C10H10P2 in P2_1 / ML-HSE06 / estimated energy gap including spin-orbit interaction: 3.8 eV